Surrogate-model predictions

{"formula": "c-BN", "case": "S_N–K_B complex", "xc": "ML-predicted HSE06", "remark": "shallow levels aren't counted", "(0/1-) thermodynamic transition level above the valence band edge [eV]": 2.16}
{"formula": "zinc-blende ZnS", "case": "Sc_Zn–P_S complex", "xc": "ML-predicted HSE06", "remark": "shallow levels aren't counted", "(2+/1+) thermodynamic transition level below the conduction band edge [eV]": 3.33}
{"formula": "beta-Ga₂O₃", "sg": "C2/m, No. 12", "case": "Se_O–Ge_Ga complex", "xc": "surrogate HSE06", "binding energy of the complex for E_F at midgap (energy released on pairing) [eV]": -0.07}
{"formula": "orthorhombic hafnium oxide (HfO₂)", "sg": "Pca2₁, No. 29", "case": "Cᵢ–Mn_Hf complex", "xc": "ML-estimated HSE06", "binding energy of the complex for Mn_Hf¹⁻ + Cᵢ⁴⁺ → (Mn_Hf-Cᵢ)³⁺ (energy released on pairing) [eV]": 1.99}
{"formula": "Si2N2O", "sg": "Cmc21", "case": "Cl on O's site next to K on Si's site", "xc": "surrogate HSE06", "remark": "shallow levels aren't counted", "(0/1-) thermodynamic transition level above the valence band edge [eV]": 2.38}
{"formula": "cubic diamond (C)", "case": "Feᵢ–Sn_C complex", "xc": "ML-predicted HSE06", "remark": "shallow levels aren't counted", "(0/1-) thermodynamic transition level above the valence band edge [eV]": 4.18}
{"formula": "wurtzite AlN", "sg": "P6₃mc, No. 186", "case": "Ge_Al–As_N complex", "xc": "ML-estimated HSE06", "binding energy of the complex for As_N⁰ + Ge_Al¹⁻ → (As_N-Ge_Al)¹⁻ (energy released on pairing) [eV]": 0.9}
{"formula": "diamond-cubic Ge", "sg": "Fd-3m", "case": "Au on Ge's site next to N on Ge's site", "xc": "ML-estimated HSE06", "remark": "shallow levels aren't counted", "(0/1-) thermodynamic transition level above the valence band edge [eV]": 0.33}
{"formula": "monoclinic ordered Hf₀.₅Zr₀.₅O₂", "sg": "Pc, No. 7", "case": "Y_Zr–N_O complex, an ordered alloy", "xc": "estimated HSE06", "remark": "shallow levels aren't counted", "(2+/1+) thermodynamic transition level above the valence band edge [eV]": 1.85}
{"formula": "B4 ZnO", "case": "Nᵢ–Ge_Zn complex", "xc": "ML-HSE06", "binding energy of the complex for E_F at midgap (energy released on pairing) [eV]": 1.09}
{"formula": "wurtzite GaN", "case": "interstitial Mn (Mnᵢ) diffusion, q = +3", "xc": "estimated r2SCAN", "migration barrier [eV]": 1.33}
{"formula": "α-quartz SiO₂", "case": "Be_Si–Al_Si complex", "xc": "surrogate HSE06", "remark": "shallow levels aren't counted", "(0/1-) thermodynamic transition level above the valence band edge [eV]": 1.9}
{"formula": "fluorite-type CaF₂", "case": "vacancy-mediated Se diffusion on the F sublattice, q = -2", "xc": "ML-estimated HSE06", "migration barrier [eV]": 3.23}
{"formula": "zinc-blende GaAs", "sg": "F-43m", "case": "Be on Ga's site next to Mo on Ga's site", "xc": "estimated HSE06", "binding energy of the complex for neutral pair from neutral constituents (energy released on pairing) [eV]": 1.07}
{"formula": "2H-MoS₂", "sg": "P6₃/mmc, No. 194", "case": "In_Mo–Al_Mo complex", "xc": "ML-predicted HSE06", "remark": "shallow levels aren't counted", "(3-/4-) thermodynamic transition level above the valence band edge [eV]": 1.25}
{"formula": "zinc-blende CdTe", "sg": "F-43m", "case": "interstitial F next to interstitial F", "xc": "ML-estimated HSE06", "remark": "shallow levels aren't counted", "(0/2-) thermodynamic transition level above the valence band edge [eV]": 0.67}
{"formula": "bixbyite In2O3", "sg": "Ia-3", "case": "P on In's site next to Zr on In's site", "xc": "estimated HSE06", "binding energy of the complex for P_In⁰ + Zr_In¹⁺ → (P_In-Zr_In)¹⁺ (energy released on pairing) [eV]": 0.39}
{"formula": "monoclinic ZrO₂", "sg": "P2₁/c, No. 14", "case": "Te_O–Si_O complex", "xc": "ML-estimated HSE06", "remark": "shallow levels aren't counted", "(8+/6+) thermodynamic transition level above the valence band edge [eV]": 0.91}
{"formula": "3C-SiC", "sg": "F-43m", "case": "vacancy of Si next to interstitial K", "xc": "surrogate HSE06", "binding energy of the complex for v_Si¹⁻ + Kᵢ¹⁺ → (v_Si-Kᵢ)⁰ (energy released on pairing) [eV]": 2.03}
{"formula": "diamond cubic Si", "sg": "Fd-3m", "case": "Se on Si's site next to interstitial Cr", "xc": "surrogate HSE06", "binding energy of the complex for Se_Si⁰ + Crᵢ¹⁺ → (Se_Si-Crᵢ)¹⁺ (energy released on pairing) [eV]": 0.87}
{"formula": "rutile SnO₂", "case": "interstitial Fe (Feᵢ) diffusion, q = +3", "xc": "estimated r2SCAN", "migration barrier [eV]": 0.55}
{"formula": "alpha-Al₂O₃", "sg": "R-3c, No. 167", "case": "Fᵢ–Ta_Al complex", "xc": "estimated HSE06", "binding energy of the complex for E_F at the CBM (energy released on pairing) [eV]": -0.2}
{"formula": "α-quartz GeO₂", "sg": "P3₁21, No. 152", "case": "Naᵢ–Si_Ge complex", "xc": "ML-predicted HSE06", "binding energy of the complex for Si_Ge⁰ + Naᵢ¹⁺ → (Si_Ge-Naᵢ)¹⁺ (energy released on pairing) [eV]": -0.03}
{"formula": "zircon-type HfSiO₄", "case": "Ge_Si–F_O complex", "xc": "ML-predicted HSE06", "binding energy of the complex for neutral pair from neutral constituents (energy released on pairing) [eV]": 1.28}